Estimated by a model fitted to DFT

## Fm-3m DyH2(111) on Pnnm RuAs2(001)
estimated r2SCAN+rVV10 results
remark: this method failed a lab check: work of separation
work of separation: 2.35 J/m²

## orthorhombic BiInO$_3$(100)/hexagonal MoSe$_2$(0001) interface
estimated r2SCAN+rVV10 results
work of separation: 0.4 J/m²

## B-terminated MgB$_2$(0001) (aluminium diboride structure)–Rh(001) interface
estimated r2SCAN+rVV10 results
remark: this method has passed no lab check, and failed one on pairs that react
work of separation: 5.62 J/m²

## tetragonal Ba$_2$Nb$_5$O$_9$(001)/hexagonal Hf$_3$Al$_3$C$_5$(0001) interface
estimated r2SCAN+rVV10 results
work of separation: 2.13 J/m²

## orthorhombic YSi(001)/orthorhombic Na$_2$PtO$_2$(011) interface
estimated r2SCAN+rVV10 results
remark: this method failed a lab check: work of separation
work of separation: 1.45 J/m²

## Al(111) on Sr-ended SrZrO3(101) (orthorhombic perovskite structure)
estimated r2SCAN+rVV10 results
remark: this method failed a lab check: a work of adhesion's change between two substrates
work of separation: 1.18 J/m²

## cubic Pt(111)/trigonal Ag$_2$F(10$\bar{1}$0) interface
estimated r2SCAN+rVV10 results
work of separation: 2 J/m²

## hexagonal La(0001)/cubic PtIn$_2$(110) interface
estimated r2SCAN+rVV10 results
work of separation: 2.48 J/m²

## R-3m Ba2NF(10-14) on P4/nmm LaCuOS(102)
estimated r2SCAN+rVV10 results
work of separation: 1.05 J/m²

## cubic ScPt$_3$(111)/TiSi$_2$(010) (Fddd) interface
estimated r2SCAN+rVV10 results
work of separation: 3.86 J/m²

## ZrSiO$_4$(101) (zircon structure)–Pt(001) interface
estimated r2SCAN+rVV10 results
remark: this method failed a lab check: a work of adhesion's change between two substrates
work of separation: 1.51 J/m²

## tetragonal PdHg(101)/cubic YAg(100) interface
estimated r2SCAN+rVV10 results
work of separation: 2.97 J/m²

## cubic V$_3$Si(110)/cubic Nb$_3$Te(110) interface
estimated r2SCAN+rVV10 results
work of separation: 4.95 J/m²

## Fm-3m YB12(111) on P6/mmm MgB2(10-10)
estimated r2SCAN+rVV10 results
work of separation: 3.89 J/m²

## cubic ZrC(100)/orthorhombic MoO$_3$(100) interface
estimated r2SCAN+rVV10 results
remark: this method failed a lab check: work of separation
work of separation: 1.03 J/m²

## monoclinic GdNbO$_4$(010)/trigonal HfS$_2$(0001) interface
estimated r2SCAN+rVV10 results
work of separation: 0.22 J/m²